1. MgCd5P2Cl6 in P-3m1: ML-r2SCAN+rVV10 bulk modulus 36.3 GPa
2. Y3Ni3Zn in Cmcm: ML-r2SCAN predicted band gap 0.00 eV